Estimates, from a fitted model

Columns: ML-estimated out-of-plane lattice constant [Å]; ML-estimated formation enthalpy [eV/atom]
CuZnBr4 (I4/mcm, No. 140) | 10.5, -0.82
Ag5Mg (P6/mmm, No. 191) | 5.3, -0.08
PrGe3Ir (I4mm, No. 107) | 9.9, -0.72
Co2.3Cu0.7Sn2O2 (R-3m, No. 166) | 13.7, -0.77
Sc(CoO)6 (P6/mmm, No. 191) | 7.0, -1.58
NaZr3Cd3F20 (P63/m, No. 176) | 10.4, -3.40
Dy3Fe3Ga2Si (P-62m, No. 189) | 4.86, -0.52
NaV3ZnH24S4O24 (R3c, No. 161) | 12.7, -1.31
Cl3Pd (P63/m) | 8.6, -0.55
Ce9Sb4.9La0.1O5 (P4/n) | 7.7, -2.33
Hf4VGa7 (P-3m1, No. 164) | 6.4, -0.48
InCo5Si (P4/mmm, No. 123) | 7.3, -0.16
HoAgBeAs2 (P3m1) | 5.7, -0.73
LiNF4 (I4/mcm) | 9.5, -1.45
Na2PtIr2 (P-3m1, No. 164) | 5.4, -0.10
Tm2Co2Ga (P4/mbm, No. 127) | 5.3, -0.46